Neural-network predictions for known or invented materials (not simulated directly)

In4HgSb4S (R3m, no. 160) by ML-r²SCAN+rVV10, quasi-harmonic to first order → mean linear thermal expansion at 300 K by r2SCAN 5.2 10⁻⁶/K